# Neural-network predictions for real and hypothetical materials (not first-principles results)

1. a-Sn₀.₆₁In₀.₁₉Si₀.₁₃Zn₀.₀₇O₁.₈₃₅: ML-r2SCAN with HSE06's shift (remark: a learned potential made the glass; this method failed a lab check) estimated Tauc bandgap Eg 2.5 eV
2. orthorhombic Y₈Al₃Te₄Se (#21): ML-r2SCAN+rVV10 ΔEf -1.2 eV/atom
3. RbTiF6 (R-3m): ML-r²SCAN ΔEf -3.1 eV/atom
4. CuZn(110) on a PbF₂(110) substrate: ML-r2SCAN+rVV10 with HSE06 band edges barrier height ΦBn 2.3 eV
5. a-Ge₀.₁₈Si₀.₀₆Te₀.₄₄S₀.₃₂: ML-HSE (remark: a learned potential made the glass) estimated Eg (without band tails) 1.7 eV
6. (112̄0) trigonal Zn₁₅SnS₁₆ surface (#156), from the bulk band edges: ML-HSE IP 5.5 eV
7. Ca2N on AlGaN2(000-1): ML-r2SCAN with HSE06 band edges (remark: this method failed a lab check) barrier height ΦBn 2.7 eV
8. TiRu2Te2 (Pmmn): ML-r²SCAN ΔEf -0.4 eV/atom
9. SiO₂/HfO₂ (amorphous, oxide dipole layer with Pb/Ti = 50/50): ML-r²SCAN (remark: a learned potential made the glass; this method failed a lab check; the HfO2 is largely crystalline) Vt shift -0.49 V
10. R-3m PtCoO2(11-20) on Fd-3m Si(110), fit 4: ML-r2SCAN+rVV10 (remark: this method failed a lab check) separation work 3.1 J/m2
11. Ni2B on GaN(0001): ML-r²SCAN energy per unit interface area 2.0 J/m2
12. tetragonal Mo₂Rh₉Cu (#123): ML-r²SCAN plasma frequency ωp 4.9 eV
13. R-3c Ga2O3(01-12) on F-43m GaAs(100): ML-r2SCAN+rVV10 (remark: this method failed a lab check) separation work 1.1 J/m2
14. tetragonal MoNiAsO (#129), neutral oxygen monovacancy, μ_O at the O-rich limit: ML-r²SCAN E_f 3.8 eV
15. tetragonal Ga₂SiS (#122), magnesium incorporated on the gallium sublattice: an ML model of the study of a defect (r2SCAN, against HSE06's band edges) (remark: further charges may be stable) defect formation energy E_f (EF at midgap, most favorable chemical potentials) 1.8 eV
16. SnSe₂(0001) (P3̄m1)/BaAl₂O₄(0001) (P6₃22): ML-r2SCAN+rVV10 (remark: this method failed a lab check) separation work 0.4 J/m2